* orthorhombic Sn₂Sb₄Ru₄O (Pnnm, orthorhombic): ML-DFT-r2SCAN mass per unit volume 9.09 g/cm3
* film of rhombohedral PtTe(0001) on α-CaF₂(110), fit 2: ML-r2SCAN+rVV10 minimum distance across the interface d_min 3.24 Å
* trigonal Ba₃MnGe₂O₈ (P3̄m1, trigonal): ML-r2SCAN+U shifted to the HSE06 gap direct-transition absorption coefficient α(589 nm) 0.0 per μm
* trigonal RbLiUCl₆ (P312, trigonal): ML-r2SCAN+U hole effective mass in the ab plane 29.7 mₑ
* monoclinic Ta₂Zn₇Cu₃Ni₆ (P2/m, monoclinic): ML-DFT-r2SCAN mass per unit volume 10.1 g/cm3
* hexagonal GaPdN₂ (P6₃/mmc, hexagonal): ML-r2SCAN+rVV10 interband contribution to ε_2 at 3 eV 7.41
* monoclinic SrGa₃Zn₄ (P2₁, monoclinic): ML-DFT-r2SCAN lightness (L*) 83.4
* orthorhombic V₉Ge₃C₄ (Pnma, orthorhombic): ML-DFT-r2SCAN ε_1 at 633 nm 0.9
* TiZnPt (P63/mmc): ML-DFT-r2SCAN reflectivity (550 nm) 59.0 %
* monoclinic Cd₃RhO₆ (P2₁/c, monoclinic), at 300 kelvin: ML-DFT-r2SCAN wavenumber below which vibrational modes carry 50% of the heat current 43.8 cm-1
* monoclinic ScLi₄S₂Cl₅ (P2₁, monoclinic): ML-r2SCAN shifted to the HSE06 gap+SOC energy at which direct absorption first reaches 10 per micrometre 4.34 eV
* orthorhombic Y₃ZrN₄ (Cmmm, orthorhombic): ML-DFT-r2SCAN atomic volume 13.8 Å^3/atom